Formula	Symmetry	Theory	Remark	Result
Sr3Al3Si2SbO14	P321	ML-DFT-r2SCAN	-	mean lattice thermal conductivity with one isotope of each element at 300 K by the Boltzmann equation in r2SCAN 2.9 W/(m K)
amorphous Ca0.61Al0.39O0.9N0.2	-	ML-r2SCAN with HSE06's shift	a learned potential made the glass; this method failed a lab check	predicted Tauc gap 3.9 eV
Zr3CSb	Cmcm	ML-DFT-r2SCAN	-	formation energy -0.9 eV/atom
Sr3Ga2N4	C2/c	ML-DFT-r2SCAN	-	mean electron effective mass 0.26 m_e